Machine-learning estimates, not calculations

cubic La$_{2}$O$_{3}$ (110) covered by cubic CdS (110) by estimated r2SCAN+rVV10 -> W$_{sep}$ 1.2 J/m²
SnF$_{3}$ (100) covered by PbS (100) by estimated r2SCAN+rVV10 -> W$_{sep}$ 0.24 J/m²